Values estimated by a neural network for possibly hypothetical materials.

When Zr$_{12}$Co$_3$NiBi$_8$(11$\bar{2}$0) [#146] is calculated with ML-RPBE, the CH$_3$ adsorption energy using the revised PBE functional of Hammer, Hansen and Nørskov is 0.07 eV. When Ac$_2$Mn$_4$Cu$_2$Hg$_7$(021) [#64] is calculated with ML-DFT-r2SCAN, the ΔE_H* (r2SCAN) is -0.38 eV. When the (110) surface of Cr6MnFe [P4/mmm] is calculated with ML-RPBE, the energy of nitrogen adsorption with the revised Perdew–Burke–Ernzerhof (RPBE) functional is -1.62 eV. We ran ML-DFT-r2SCAN on Pt$_3$B$_2$(310) [#87] and found that its ΔE_N* (r2SCAN) is -0.25 eV. When CsRu$_2$As$_2$(001) [#139] is calculated with ML-RPBE, the OOH adsorption energy using the revised PBE functional of Hammer, Hansen and Nørskov is 2.74 eV. We ran ML-RPBE on LiSi$_2$Bi$_2$Au(0001) [#143] and found that its OH adsorption energy using the revised PBE functional of Hammer, Hansen and Nørskov is -0.50 eV. We ran an ML model of the study of adsorption in HSE06+D4 (starting from r2SCAN's structures) on the (010) surface of SrNbAl6CoNi3 [Cmcm] and found that its E$_{ads}$(H) from HSE06+D4 is -0.60 eV. When Sc$_2$PdO$_4$(100) [#138] is calculated with ML-DFT-r2SCAN, the energy of adsorption of NH$_3$ (r²SCAN meta-GGA) is -1.47 eV. When Ti$_2$TaO$_2$N(20$\bar{1}$) [#12] is calculated with ML-RPBE, the energy of oxygen adsorption with the revised Perdew–Burke–Ernzerhof (RPBE) functional is -1.59 eV. We ran ML-RPBE on the (111) surface of LiLaBi [P4/nmm] and found that its energy of oxygen adsorption with the revised Perdew–Burke–Ernzerhof (RPBE) functional is -2.45 eV. When Cu$_2$V$_5$Mo$_2$Ag$_6$(0001) [#156] is calculated with an ML model of the study of adsorption in HSE06 (starting from r2SCAN+rVV10's structures), the energy of hydrogen adsorption with the Heyd–Scuseria–Ernzerhof (HSE06) functional is 0.20 eV. We ran ML-BEEF-vdW, on RPBE's structures on the (001) surface of Ba2Sr8Mg [P4/mmm] and found that its CO adsorption energy (BEEF-vdW) is -1.39 eV. When the (01-12) surface of BaSr3Nd2Sn4B6O24 [R-3] is calculated with an ML model of the study of adsorption in HSE06 (starting from r2SCAN's structures), the ΔE$_{ads}$(OH) at the HSE06 level is 1.09 eV. We ran ML-BEEF-vdW, on RPBE's structures on the (0001) surface of Hf5GeSb3 [P63/mcm] and found that its energy of adsorption E$_{ad}$ of hydrogen at the BEEF-vdW level is -1.08 eV. When IrSb$_2$(010) [#14] is calculated with an ML model of the study of adsorption in HSE06+D4 (starting from r2SCAN's structures), the E$_{ads}$(H) from HSE06+D4 is -0.57 eV. We ran an ML model of the study of adsorption in HSE06+D4 (starting from r2SCAN's structures) on ScRhGa$_2$(001) [#63] and found that its E$_{ads}$ of CO (HSE06+D4) is -1.72 eV. We ran ML-DFT-r2SCAN on VMo$_6$S$_8$(100) [#1] and found that its energy of adsorption of CO (r²SCAN meta-GGA) is -1.29 eV. We ran ML-BEEF-vdW, on RPBE's structures on Ca$_3$Sb(110) [#82] and found that its energy of adsorption E$_{ad}$ of hydrogen at the BEEF-vdW level is -0.81 eV. When the (201) surface of Y2Fe2HfSiO [C2/m] is calculated with ML-RPBE, the energy of hydrogen adsorption with the revised Perdew–Burke–Ernzerhof (RPBE) functional is -0.92 eV. When La$_2$FeRhO$_6$(11$\bar{1}$) [#14] is calculated with ML-RPBE, the energy of hydrogen adsorption with the revised Perdew–Burke–Ernzerhof (RPBE) functional is -0.81 eV. When YbRhGe(101) [#62] is calculated with an ML model of the study of adsorption in HSE06 (starting from r2SCAN's structures), the ΔE$_{ads}$(CO) at the HSE06 level is -1.96 eV. We ran ML-BEEF-vdW, on RPBE's structures on Zr$_4$BGa$_3$(01$\bar{1}$8) [#166] and found that its energy of adsorption E$_{ad}$ of oxygen at the BEEF-vdW level is -2.88 eV. We ran ML-DFT-r2SCAN on Ta$_4$O$_5$(114) [#137] and found that its energy of adsorption of NH$_3$ (r²SCAN meta-GGA) is -1.43 eV. When Sb$_3$Te$_4$(100) [#217] is calculated with ML-RPBE, the energy of oxygen adsorption with the revised Perdew–Burke–Ernzerhof (RPBE) functional is 0.93 eV. When In$_4$BTe$_{15}$Pd$_2$Pt$_2$(010) [#62] is calculated with an ML model of the study of adsorption in HSE06 (starting from r2SCAN's structures), the ΔE$_{ads}$(OH) at the HSE06 level is 0.55 eV. When Y$_2$PdZn(010) [#38] is calculated with an ML model of the study of adsorption in HSE06 (starting from r2SCAN's structures), the energy of oxygen adsorption with the Heyd–Scuseria–Ernzerhof (HSE06) functional is -2.83 eV. When CaPd$_5$Ge$_2$(102) [#121] is calculated with an ML model of the study of adsorption in HSE06 (starting from r2SCAN's structures), the energy of nitrogen adsorption with the Heyd–Scuseria–Ernzerhof (HSE06) functional is 0.86 eV. We ran ML-RPBE on Sr$_2$Ag$_2$In(100) [#15] and found that its energy of nitrogen adsorption with the revised Perdew–Burke–Ernzerhof (RPBE) functional is 0.15 eV. We ran ML-DFT-r2SCAN on GeVSe$_3$(01$\bar{1}$) [#2] and found that its energy of adsorption of OH (r²SCAN meta-GGA) is 0.34 eV. We ran ML-RPBE on Be$_9$SiSnP$_6$O$_{28}$(001) [#2] and found that its OOH adsorption energy using the revised PBE functional of Hammer, Hansen and Nørskov is 4.38 eV. When Ir$_4$Pd$_3$(101) [#139] is calculated with ML-BEEF-vdW, on RPBE's structures, the energy of adsorption E$_{ad}$ of sulfur at the BEEF-vdW level is -2.11 eV. When the (111) surface of Co21Ge2B6 [Fm-3m] is calculated with ML-RPBE, the CO adsorption energy using the revised PBE functional of Hammer, Hansen and Nørskov is -1.67 eV.